A fitted model's guesses for materials that may not exist (not simulated directly)

We ran ML-DFT (r2SCAN) on orthorhombic AuCo2Sc6 in Immm and found that its unscreened Drude plasma frequency ħω_p is 1.53 eV.